Estimates from a network trained on simulations for materials that may not exist (not calculations)

| Formula | Theory | Remark | Valence band offset (first layer relative to the second layer) [eV] |
|---|---|---|---|
| In0.5625Al0.4375As/AlAs0.875P0.125 grown on InP(001) | ML-HSE06+SOC | this method failed a lab check | 0.18 |
| In0.5625Ga0.4375P/Si0.34375Ge0.65625 grown on Ge(001) | ML-HSE06+SOC | this method failed a lab check | -0.71 |
| In0.25Al0.6875Ga0.0625N/In0.1875Al0.8125N grown on Al0.0625Ga0.9375N(0001) | ML-HSE06+SOC | this method failed a lab check | 0.13 |
| Al0.3125Ga0.6875As/In0.625Al0.375As0.9375P0.0625 grown on GaAs(001) | ML-HSE06+SOC | this method failed a lab check | -0.16 |
| GaSb/Cd0.375Mg0.625Se0.8125Te0.1875 grown on GaSb(001) | ML-HSE06+SOC | this method failed a lab check | 1.67 |
| GaAs0.625P0.375/AlP on GaAs(001) | ML-HSE06+SOC | this method failed a lab check | 0.81 |
| InP/Cd0.875Mg0.125S grown on InP(001) | ML-HSE06+SOC | this method failed a lab check | 0.97 |
| In0.0625Al0.25Ga0.6875N/In0.25Al0.3125Ga0.4375N grown on ZnO(0001) | ML-HSE06+SOC | this method failed a lab check | -0.10 |
| Cd0.3125Mg0.6875S/Si0.5Ge0.5 on AlAs(001) | ML-HSE06+SOC | this method failed a lab check | -2.20 |
| Zn0.3125Cd0.6875Se/In0.9375Ga0.0625P on Ge(110) | ML-HSE06+SOC | this method failed a lab check | -0.34 |
| In0.1875Ga0.8125As/GaAs0.875P0.125 on Al0.25Ga0.75As(110) | ML-HSE06+SOC | this method failed a lab check | 0.15 |
| In0.1875Al0.5Ga0.3125P/In0.0625Al0.9375P grown on In0.375Al0.625As(001) | ML-HSE06+SOC | this method failed a lab check | 0.18 |